ML-r²SCAN+rVV10 with HSE06 band edges gives La4Ti3O12(0001) covered by CaS(100) a hole barrier from CaS into La4Ti3O12 of 1.95 eV.
ML-r²SCAN+rVV10 with HSE06 band edges gives ZnAl2S4(110) covered by rhombohedral Al2O3(0001) a hole barrier from Al2O3 into ZnAl2S4 of -1.16 eV.
ML-r²SCAN+rVV10 with HSE06 band edges predicts that Zn2V2O7(110) covered by Li3Sb(100), fit 2 has a hole barrier from Li3Sb into Zn2V2O7 of 3.32 eV.
ML-r²SCAN+rVV10 with HSE06 band edges predicts that HfO2(001) [Pbca] covered by SnO2(100) has a hole barrier from SnO2 into HfO2 of 0.10 eV.
ML-r²SCAN+rVV10 with HSE06 band edges predicts that CaSe(100) covered by NaCl(100) has a hole barrier from NaCl into CaSe of -3.09 eV.
ML-r²SCAN+rVV10 with HSE06 band edges predicts that CuBS2(103) covered by AlN(10-10) has a hole barrier from AlN into CuBS2 of -1.30 eV.
ML-r²SCAN+rVV10 with HSE06 band edges predicts that Si(111) covered by Mg4Nb2O9(0001), fit 2 has a hole barrier from Mg4Nb2O9 into Si of -2.60 eV.
ML-r²SCAN+rVV10 with HSE06 band edges predicts that R-3m RbSmS2(10-11) on Pnma SnSe(100) (remark: 4f levels left out) has a hole barrier from RbSmS2 into SnSe of -1.46 eV.
ML-r²SCAN+rVV10 with HSE06 band edges gives rhombohedral BaTiO3(11-20) covered by NaBr(100) a hole barrier from NaBr into BaTiO3 of 0.28 eV.
ML-r²SCAN+rVV10 with HSE06 band edges predicts that MoSe2(0001) covered by MgF2(110) has a hole barrier from MgF2 into MoSe2 of -6.06 eV.
ML-r²SCAN+rVV10 with HSE06 band edges gives Gd3BiO3(20-1) covered by LiBr(100), fit 2 (remark: 4f levels left out) a hole barrier from LiBr into Gd3BiO3 of -4.79 eV.
ML-r²SCAN+rVV10 with HSE06 band edges gives F-43m GaSb(110) on R-3m RbLaO2(10-14) a hole barrier from GaSb into RbLaO2 of 1.82 eV.